| Crystal | Symmetry | System | Theory | Remark | Result |
|---|---|---|---|---|---|
| ordered Rb0.5K1.5MgSn | No. 6 | temperature: 300 | ML-DFT (r2SCAN) | - | lattice contribution to the thermal conductivity at 300 K (directional average, single isotope per element, r2SCAN + BTE) 0.65 W/m·K |
| TlSc2TaO6 | No. 88 | - | ML-hybrid DFT (HSE06) | - | static k value 29.4 |
| MgAg2Pt | P4/mmm | - | ML-DFT (r2SCAN) | - | formation enthalpy -0.35 eV atom⁻¹ |
| junction between β-AlGa0.5In0.5O3 and β-Al0.5In0.25Ga1.25O3, strained to β-Ga2O3 (−201) | - | - | an ML model of a dielectric-dependent hybrid with spin–orbit coupling | this method failed a lab check | valence band offset Ev(β-AlIn0.5Ga0.5O3) − Ev(β-Al0.5In0.25Ga1.25O3) 0.08 eV |
| Ti4RuGe | No. 65 | - | ML-DFT (r2SCAN) | - | formation enthalpy -0.48 eV atom⁻¹ |
| HfH2 on GaP(110) | - | - | ML-DFT (r2SCAN) | - | interfacial energy γ 0.80 J m⁻² |
| zircon-type ZrSiO4 (110)/cubic Si (110) heterostructure, lattice match 3 | - | - | ML-r²SCAN+rVV10 with HSE06 band edges | - | valence band offset Ev(ZrSiO4) − Ev(Si) -4.47 eV |
| CaSn(BTe3)2 | No. 36 | Te(i) center | ML-hybrid DFT (HSE06) | further charges may be stable | acceptor ionization energy (0/−1) 0.77 eV |
| TmSnGa5 | P4/mmm | (112) surface | ML-RPBE | - | RPBE Ead(HCOO) -1.79 eV |
| C6H6BClO2 | No. 14 | - | ML-r²SCAN+rVV10 | - | conduction-band effective mass 4.6 m_e |
| MgAl16N16 | No. 160 | neutral V(N) center, N-rich | ML-DFT (r2SCAN) | - | defect formation energy 4.56 eV |
| Pd5B2 on BeTe(110) | - | - | ML-DFT (r2SCAN) | - | interfacial energy γ 0.77 J m⁻² |
| Co5Al4Si2 | No. 164 | - | ML-DFT (r2SCAN) | - | incompressibility 192 GPa |
| Sc3CuSi3 | No. 44 | - | ML-DFT (PBEsol) | - | formation enthalpy -0.73 eV atom⁻¹ |
| SrWSiN4 | No. 29 | - | ML-hybrid DFT (HSE06) | - | predicted energy band gap 3.99 eV |
| junction between β-AlGaO3 and β-Al0.25In0.25Ga1.5O3, strained to β-AlIn0.5Ga0.5O3 (010) | - | - | an ML model of a dielectric-dependent hybrid with spin–orbit coupling | this method failed a lab check | valence band offset Ev(β-AlGaO3) − Ev(β-Al0.25In0.25Ga1.5O3) -0.01 eV |
| GaN (0001) covered by ScPd2Ga | - | - | ML-DFT (r2SCAN) | - | interfacial energy γ 0.87 J m⁻² |
| cubic Co2MnGa (100) deposited on cubic ZnS (100), lattice match 2 | - | - | ML-r²SCAN+rVV10 | this method failed a lab check | work of separation (WoS) 2.35 J m⁻² |
| LiAuF4 | C2/c | S on F's site | ML-hybrid DFT (HSE06) | further charges may be stable | trap level Et − Ev (+1/0) 1.93 eV |
| Ca2In | P4/mmm | (210) surface | ML-DFT (PBEsol) | - | work function Φ 3.03 eV |
| AlGaAs2 (001) covered by Zr5Ge3 | - | - | ML-DFT (r2SCAN) | - | interfacial energy γ 0.23 J m⁻² |
| Y6GeTe6Pd2 | No. 141 | - | ML-r²SCAN+rVV10 | - | formation enthalpy -1.44 eV atom⁻¹ |
| C8H10ClNO3 | No. 2 | - | ML-r²SCAN+rVV10 | - | predicted energy band gap 3.00 eV |
| amorphous Fe27Ir22Si35B16 | - | - | ML-DFT (r2SCAN) | a learned potential made the glass; the modulus is about 15% above a fully relaxed glass's | modulus of elasticity in tension 161 GPa |